A fitted model's guesses for materials that may not exist (not simulated directly)

[ML-HSE06] FeTaV2Te10 [Pm]: predicted band gap = 0.00 eV
[ML-GW (G₀W₀@r2SCAN)] NaAgCdSe2 [P2/m]: predicted band gap = 1.57 eV
[ML-HSE06] C13H10ClN3O3 [P-1]: predicted band gap = 3.11 eV
[ML-HSE06] rubidium antimonide [Fm-3m]: predicted band gap = 1.24 eV
[ML-HSEsol] Ir2Te5 [P-1]: predicted band gap = 0.05 eV
[ML-DD-r2SCANH with spin-orbit coupling] ordered Cd0.2Mg0.8O [P3m1]: predicted band gap = 4.04 eV
[ML-HSE06] Gd6Al3Ga2Ni2RhS20 [P-4m2]: predicted band gap = 2.07 eV
[ML-GW (G₀W₀@HSE06)] Y2Si3O9 [P63/mcm]: predicted band gap = 8.24 eV
[ML-HSE06] AuNaRaSiTe4 [Pc]: predicted band gap = 1.71 eV
[ML-HSE06] Cd(NS3)(SH)·H2S [Pbca]: predicted band gap = 3.46 eV
[ML-G0W0 with spin-orbit coupling] In2AlP3 [P21212]: predicted band gap = 2.23 eV
[ML-HSE06] C9H13NO6 [P21]: predicted band gap = 5.58 eV
[ML-HSE06] ScV2SbO9 [C2/c]: predicted band gap = 4.26 eV
[ML-HSE06] La4Zn2Po4Te3O22 [C2/c]: predicted band gap = 3.64 eV
[ML-HSE06] MgSi2As2P [Pna21]: predicted band gap = 1.29 eV
[ML-HSE06] Na6Au2O [Pm]: predicted band gap = 0.00 eV
[ML-HSE06] Ag8Mn8Ga9SbTe24 [I-4m2]: predicted band gap = 0.85 eV
[ML-HSEsol] Na2Ni2NpS4 [C2/m]: predicted band gap = 1.07 eV
[ML-HSE06] Ag4TiTe4 [I-42m]: predicted band gap = 1.60 eV
[ML-HSE06] Nb2Se [P4/nmm]: predicted band gap = 0.00 eV
[ML-HSE06] YAl2Zn19Pd4Pt3 [P-43m]: predicted band gap = 0.00 eV
[ML-HSE06] PtGeS4 [Cmmm]: predicted band gap = 1.25 eV
[ML-HSE06] Sr3Ca11TaBi2Sb8 [P-1]: predicted band gap = 0.71 eV
[ML-HSE06] In2Te [I4/mmm]: predicted band gap = 0.00 eV